Output of a DFT surrogate for known or invented materials (not calculations):

a Cu2SnTe3 (010)/MgSe (100) stack was studied in ML-r2SCAN+rVV10 (remark: this method failed a lab check), where its work per unit area to separate the interface into two free surfaces equals 0.2 J m-2.
Within ML-r²SCAN, RhPdAsO6 [P-31c] is found to have an E_f of -0.9 eV atom⁻¹.
Within ML-r²SCAN, the neutral point defect V_N in Hf3Zr9Mn6C11N4 [R3m, no. 160] (N-rich growth conditions) is found to have a formation energy E_f of 2.5 eV.
Sc5(VO4)4 [P-1, no. 2] was studied in ML-r2SCAN+U, where its electron effective mass equals 7 mₑ.
Within ML-r²SCAN, Ba2Ca2Pt4W [I4/m, no. 87] is found to have an estimated band gap of 0.0 eV.
Within ML-r²SCAN, GaNiAuZn [P6/mmm] is found to have a ħω_p of 6.6 eV.
Within ML-r2SCAN+rVV10, Pm-3m FeNi3(110) on I4/mcm Ta2Ni(110) (remark: this method failed a lab check) is found to have a work per unit area to separate the interface into two free surfaces of 5.8 J m-2.
Within ML-r2SCAN+rVV10, amorphous Si58Mg22B14Zr6 oxynitride with 30% N (remark: a learned potential made the glass) is found to have a modulus of elasticity of 112 GPa.
Within ML-r2SCAN+U, SrDyFe4O7 [R-3m, no. 166] is found to have a shear modulus G of 42 GPa.
Within ML-r2SCAN with HSE06's shift, amorphous 84.4TiO2-15.6Y2O3 (mol%) (remark: a learned potential made the glass; this method failed a lab check) is found to have an estimated Tauc gap of 4.2 eV.
Within ML-r2SCAN+rVV10 with HSE06 band edges, the NiAl (110)/LiTaO3 (11−20) (lithium niobate structure) interface is found to have a ΦBn of 1.1 eV.
TlZnS2 [I-42d, no. 122] was studied in ML-HSE, where its estimated band gap equals 0.0 eV.